A fitted model's guesses for possibly hypothetical materials (not simulated directly):

| Compound | Space group | Case | Functional | Remark | Result |
|---|---|---|---|---|---|
| HfGe$_2$/ZnTe(001) | - | - | ML-r2SCAN meta-GGA | - | interface energy 0.4 J/m² |
| amorphous Sc49Ga41La10 oxynitride with 16% N | - | - | ML-r2SCAN meta-GGA | a learned potential made the glass | formation energy -2.7 eV/atom |
| MnZn$_{12}$(110) surface | Im-3m | - | ML-r2SCAN meta-GGA | - | work function 4.2 eV |
| Rh(100)/BiOBr monolayer | - | - | ML-r2SCAN+rVV10 with HSE06 band edges | this method failed a lab check | electron barrier -0.4 eV |
| interface of InGaN (In fraction 0.1875) with InAlN (In fraction 0.125), coherently strained to (10−10)-oriented GaN | - | - | ML-HSE06+SOC | this method failed a lab check | electron barrier from the first layer into the second 1.0 eV |
| Sc4SbAs3 | Cmmm | (151) surface | ML-r2SCAN meta-GGA | - | surface energy 0.7 J/m² |
| K4Rb6Na3TcO10 | Cc | - | ML-r2SCAN meta-GGA | - | electron effective mass 4 electron masses |
| CaLaCuSe$_3$ | Cmcm | - | ML-r2SCAN+rVV10 | - | formation energy -1.8 eV per atom |
| BaLa4Pd2 | C2/m | - | ML-r2SCAN meta-GGA | - | bulk modulus 26 GPa |
| amorphous As$_{11}$Sb$_8$Te$_{81}$ | - | - | ML-r2SCAN+rVV10 | a learned potential made the glass | Young's modulus 20 GPa |
| AgAt·2H2O | P-1 | - | ML-r2SCAN+rVV10 | - | predicted band gap 2.0 eV |
| TlAg2IrCl6 | R-3 | - | ML-r2SCAN+rVV10 | - | formation energy -0.8 eV per atom |
| Li$_4$OBr$_2$ | I4/mmm | Li on the Br site (Li$_\text{Br}$) | ML-r2SCAN with HSE06 band edges | further charges may be stable | transition level above valence band (0/-1) 4.4 eV |
| Sc$_2$Zr$_2$GeO$_6$(BiO$_3$)$_2$ | C2 | - | ML-HSE06 hybrid DFT | - | predicted band gap 4.3 eV |
| C14H14N2 | P-1 | - | ML-r2SCAN meta-GGA | - | static dielectric constant 3.8 |
| film of Pd(111) on KBr(001) | - | - | ML-r2SCAN+rVV10 with HSE06 band edges | - | electron barrier 2.5 eV |
| amorphous Hf85Zr15 oxynitride with 32% N | - | - | ML-r2SCAN with HSE06's shift | a learned potential made the glass; this method failed a lab check | predicted Tauc gap 3.5 eV |
| Zr3O2 | R-3m | - | ML-r2SCAN meta-GGA | without LO-TO splitting | highest zone-center phonon 465 cm⁻¹ |
| interface of Al$_{0.9375}$Ga$_{0.0625}$As$_{0.3125}$Sb$_{0.6875}$ with GaAsP (P fraction 0.8125), coherently strained to (001)-oriented GaAs | - | - | ML-HSE06+SOC | this method failed a lab check | electron barrier from the first layer into the second 0.2 eV |
| Ra$_3$Sc | P6$_3$/m | - | ML-r2SCAN meta-GGA | - | formation energy 0.1 eV per atom |
| Ca$_2$Pd$_4$Ba$_3$Ge | P-4m2 | - | ML-r2SCAN meta-GGA | - | predicted band gap 0.0 eV |
| NaLiCe$_2$S$_4$ | Imma | - | ML-r2SCAN and r2SCAN+rVV10 | - | electronic permittivity 5.3 |
| Li$_6$Y$_{15}$NpV$_2$S$_{30}$(101) surface | I-4 | - | ML-r2SCAN+rVV10 | - | ionization energy 4.4 eV |
| VMo3 | Immm | - | ML-r2SCAN meta-GGA | - | shear modulus 112 GPa |
| Sc$_3$PdH$_8$(001) surface | I4/mmm | - | ML-r2SCAN meta-GGA | - | work function 3.8 eV |
| interface of GaAs with SiGe (Ge fraction 0.21875), coherently strained to (110)-oriented Ge | - | - | ML-HSE06+SOC | this method failed a lab check | electron barrier from the first layer into the second -0.3 eV |
| Sr4Nb7PO24 | Pmma | - | ML-r2SCANh | - | predicted band gap 3.2 eV |
| SbO(AsO$_4$) | P2$_1$2$_1$2$_1$ | C incorporated on the Sb sublattice (C$_\text{Sb}$), at the allowed chemical potentials that minimize its formation energy | ML-r2SCAN with HSE06 band edges | further charges may be stable | formation energy with Fermi level in mid gap 3.6 eV |
| Y$_2$TiNi$_3$ | R-3m | - | ML-r2SCAN meta-GGA | - | formation energy -0.3 eV per atom |
| SiP2O7 | P63/m | Al on Si's site | ML-r2SCAN with HSE06 band edges | further charges may be stable | transition level above valence band (0/-1) 2.0 eV |
| amorphous 91.3SiO$_2$-8.7Al$_2$O$_3$ (mol%) | - | - | ML-r2SCAN meta-GGA | a learned potential made the glass | formation energy -2.9 eV/atom |
| Ni$_5$Rh$_4$Zn | C2/m | - | ML-DFT (PBEsol) | - | shear modulus 101 GPa |